Surrogate-model predictions

| formula | space group | system | functional | binding energy (positive if they attract) (Si_O(-2) + W_Hf(0) → Si_O–W_Hf(-2)) [eV] |
|---|---|---|---|---|
| monoclinic HfO2 | P21/c | Si on O's site next to W on Hf's site | estimated HSE06 | 1.17 |